| Compound | Space group | Theory | Remark | Highest optical phonon frequency at Γ [cm^-1] |
|---|---|---|---|---|
| Bi2 Mg4 Nb1 O12 Ta1 | P21/c | ML-HSEsol | without LO-TO splitting | 851 |
| C7 Ge1 Mg16 | Fm-3m | ML-r2SCAN meta-GGA | without LO-TO splitting | 591 |
| Cs2 S6 Sc2 U1 | C2/m | ML-r2SCAN meta-GGA | without LO-TO splitting | 330 |
| F6 Mg1 Mn1 Tl2 | R3 | ML-r²SCAN+U | without LO-TO splitting | 467 |